According to an ML model of a dielectric-dependent hybrid + spin-orbit coupling, LaAlO3/PbTiO3 on LSAT(001) (remark: this method failed a lab check) has an electron barrier from the first layer into the second of -2.0 eV. At the ML model of a dielectric-dependent hybrid + spin-orbit coupling level, the junction between LaGaO$_3$ and PbTiO$_3$, coherently strained to (001)-oriented Sr$_{0.5}$Ca$_{0.5}$HfO$_3$ (remark: this method failed a lab check) shows an electron barrier from the first layer into the second of -2.0 eV. At the ML model of a dielectric-dependent hybrid + spin-orbit coupling level, the junction between β-AlIn$_{0.5}$Ga$_{0.5}$O$_3$ and β-Al$_{0.75}$Ga$_{1.25}$O$_3$, coherently strained to (010)-oriented β-Ga$_2$O$_3$ (remark: this method failed a lab check) shows an electron barrier from the first layer into the second of 0.7 eV. At the ML model of a dielectric-dependent hybrid + spin-orbit coupling level, Ba0.5Sr0.5TiO3/Y0.5Bi0.5ScO3 on BaZrO3(001) (remark: this method failed a lab check) shows an electron barrier from the first layer into the second of 1.3 eV. At the ML model of a dielectric-dependent hybrid + spin-orbit coupling level, the junction between β-Al$_{1.5}$Ga$_{0.5}$O$_3$ and β-Al$_{0.5}$In$_{0.5}$GaO$_3$, coherently strained to (001)-oriented β-AlIn$_{0.5}$Ga$_{0.5}$O$_3$ (remark: this method failed a lab check) shows an electron barrier from the first layer into the second of -1.2 eV. At the ML model of a dielectric-dependent hybrid + spin-orbit coupling level, the junction between YSc$_{0.25}$In$_{0.75}$O$_3$ and KTaO$_3$, coherently strained to (001)-oriented Ca$_{0.5}$Pb$_{0.5}$Sn$_{0.5}$Ti$_{0.5}$O$_3$ (remark: this method failed a lab check) shows an electron barrier from the first layer into the second of -1.9 eV. At the ML model of a dielectric-dependent hybrid + spin-orbit coupling level, Sr0.5Pb0.5TiO3/BaTiO3 on SrTiO3(001) (remark: this method failed a lab check) shows an electron barrier from the first layer into the second of -0.2 eV. According to an ML model of a dielectric-dependent hybrid + spin-orbit coupling, LaSc0.25Y0.75O3/AgTaO3 on SrTiO3(001) (remark: this method failed a lab check) has an electron barrier from the first layer into the second of -2.9 eV. At the ML model of a dielectric-dependent hybrid + spin-orbit coupling level, the junction between La$_{0.5}$Bi$_{0.5}$Lu$_{0.5}$Y$_{0.5}$O$_3$ and BaSnO$_3$, coherently strained to (001)-oriented BaSn$_{0.5}$Ti$_{0.5}$O$_3$ (remark: this method failed a lab check) shows an electron barrier from the first layer into the second of -2.3 eV. According to an ML model of a dielectric-dependent hybrid + spin-orbit coupling, the junction between β-Al$_{1.25}$In$_{0.25}$Ga$_{0.5}$O$_3$ and β-In$_{0.25}$Ga$_{1.75}$O$_3$, coherently strained to (010)-oriented β-Al$_{0.25}$In$_{0.25}$Ga$_{1.5}$O$_3$ (remark: this method failed a lab check) has an electron barrier from the first layer into the second of -0.9 eV. At the ML model of a dielectric-dependent hybrid + spin-orbit coupling level, β-Al0.5In0.25Ga1.25O3/β-AlGaO3 on β-In1.5Ga0.5O3(010) (remark: this method failed a lab check) shows an electron barrier from the first layer into the second of 0.6 eV. According to an ML model of a dielectric-dependent hybrid + spin-orbit coupling, the junction between β-Al$_{1.5}$Ga$_{0.5}$O$_3$ and β-Al$_{0.75}$Ga$_{1.25}$O$_3$, coherently strained to (010)-oriented β-Al$_{1.5}$In$_{0.25}$Ga$_{0.25}$O$_3$ (remark: this method failed a lab check) has an electron barrier from the first layer into the second of -0.7 eV. At the ML model of a dielectric-dependent hybrid + spin-orbit coupling level, the junction between YInO$_3$ and PbZr$_{0.5}$Ti$_{0.5}$O$_3$, coherently strained to (001)-oriented BiScO$_3$ (remark: this method failed a lab check) shows an electron barrier from the first layer into the second of -0.9 eV. According to an ML model of a dielectric-dependent hybrid + spin-orbit coupling, PbGeO3/K0.5Na0.5Nb0.5Sb0.5O3 on SrTiO3(001) (remark: this method failed a lab check) has an electron barrier from the first layer into the second of 2.8 eV. According to an ML model of a dielectric-dependent hybrid + spin-orbit coupling, the junction between β-AlIn$_{0.5}$Ga$_{0.5}$O$_3$ and β-Al$_{1.5}$Ga$_{0.5}$O$_3$, coherently strained to ($\bar{2}$01)-oriented β-Al$_{1.5}$Ga$_{0.5}$O$_3$ (remark: this method failed a lab check) has an electron barrier from the first layer into the second of 1.2 eV. At the ML model of a dielectric-dependent hybrid + spin-orbit coupling level, CaSnO₃/BiSc₀.₇₅Al₀.₂₅O₃ grown on PbZr₀.₂₅Sn₀.₇₅O₃(001) (remark: this method failed a lab check) shows an electron barrier from the first layer into the second of 0.3 eV. At the ML model of a dielectric-dependent hybrid + spin-orbit coupling level, AgNbO3/PbTiO3 on BiAlO3(001) (remark: this method failed a lab check) shows an electron barrier from the first layer into the second of 0.5 eV. According to an ML model of a dielectric-dependent hybrid + spin-orbit coupling, KSbO3/Sr0.5Ca0.5TiO3 on KNbO3(001) (remark: this method failed a lab check) has an electron barrier from the first layer into the second of 2.7 eV. At the ML model of a dielectric-dependent hybrid + spin-orbit coupling level, the junction between BaTiO$_3$ and NaNb$_{0.75}$Sb$_{0.25}$O$_3$, coherently strained to (001)-oriented BaTiO$_3$ (remark: this method failed a lab check) shows an electron barrier from the first layer into the second of -0.1 eV. At the ML model of a dielectric-dependent hybrid + spin-orbit coupling level, the junction between Sr$_{0.5}$Pb$_{0.5}$SnO$_3$ and SrSnO$_3$, coherently strained to (001)-oriented LaInO$_3$ (remark: this method failed a lab check) shows an electron barrier from the first layer into the second of -0.2 eV. According to an ML model of a dielectric-dependent hybrid + spin-orbit coupling, the junction between β-In$_{0.25}$Ga$_{1.75}$O$_3$ and β-AlIn$_{0.5}$Ga$_{0.5}$O$_3$, coherently strained to (001)-oriented β-AlIn$_{0.5}$Ga$_{0.5}$O$_3$ (remark: this method failed a lab check) has an electron barrier from the first layer into the second of 0.3 eV. According to an ML model of a dielectric-dependent hybrid + spin-orbit coupling, β-Al0.5In0.25Ga1.25O3/β-AlIn0.5Ga0.5O3 on β-Ga2O3(001) (remark: this method failed a lab check) has an electron barrier from the first layer into the second of -0.1 eV. According to an ML model of a dielectric-dependent hybrid + spin-orbit coupling, the junction between β-Al$_{0.75}$In$_{0.5}$Ga$_{0.75}$O$_3$ and β-Ga$_2$O$_3$, coherently strained to (010)-oriented β-Al$_{0.75}$Ga$_{1.25}$O$_3$ (remark: this method failed a lab check) has an electron barrier from the first layer into the second of 0.1 eV. At the ML model of a dielectric-dependent hybrid + spin-orbit coupling level, β-In0.5Ga1.5O3/β-In0.25Ga1.75O3 on β-Al0.75In0.25GaO3(−201) (remark: this method failed a lab check) shows an electron barrier from the first layer into the second of 0.1 eV. At the ML model of a dielectric-dependent hybrid + spin-orbit coupling level, the junction between SrHfO$_3$ and CaZr$_{0.5}$Ge$_{0.5}$O$_3$, coherently strained to (001)-oriented Sr$_{0.5}$Ca$_{0.5}$SnO$_3$ (remark: this method failed a lab check) shows an electron barrier from the first layer into the second of 0.0 eV. According to an ML model of a dielectric-dependent hybrid + spin-orbit coupling, the junction between KNbO$_3$ and LaAl$_{0.25}$Lu$_{0.75}$O$_3$, coherently strained to (001)-oriented KTaO$_3$ (remark: this method failed a lab check) has an electron barrier from the first layer into the second of 3.9 eV. At the ML model of a dielectric-dependent hybrid + spin-orbit coupling level, the junction between Sr$_{0.5}$Pb$_{0.5}$Zr$_{0.5}$Sn$_{0.5}$O$_3$ and PbZr$_{0.75}$Sn$_{0.25}$O$_3$, coherently strained to (001)-oriented PrScO$_3$ (remark: this method failed a lab check) shows an electron barrier from the first layer into the second of -1.0 eV. At the ML model of a dielectric-dependent hybrid + spin-orbit coupling level, KSbO3/PbHfO3 on BaTiO3(001) (remark: this method failed a lab check) shows an electron barrier from the first layer into the second of 2.8 eV. According to an ML model of a dielectric-dependent hybrid + spin-orbit coupling, the junction between β-Al$_{1.5}$In$_{0.25}$Ga$_{0.25}$O$_3$ and β-Al$_{0.75}$In$_{0.25}$GaO$_3$, coherently strained to (001)-oriented β-Al$_{0.5}$Ga$_{1.5}$O$_3$ (remark: this method failed a lab check) has an electron barrier from the first layer into the second of -0.5 eV. According to an ML model of a dielectric-dependent hybrid + spin-orbit coupling, Sr0.5Pb0.5SnO3/Ba0.5Sr0.5Hf0.25Ti0.75O3 on KTaO3(001) (remark: this method failed a lab check) has an electron barrier from the first layer into the second of -0.3 eV. According to an ML model of a dielectric-dependent hybrid + spin-orbit coupling, the junction between β-AlGaO$_3$ and β-AlIn$_{0.5}$Ga$_{0.5}$O$_3$, coherently strained to (001)-oriented β-AlGaO$_3$ (remark: this method failed a lab check) has an electron barrier from the first layer into the second of -1.0 eV. At the ML model of a dielectric-dependent hybrid + spin-orbit coupling level, Sr0.5Ca0.5ZrO3/CaZrO3 on KTaO3(001) (remark: this method failed a lab check) shows an electron barrier from the first layer into the second of 0.2 eV.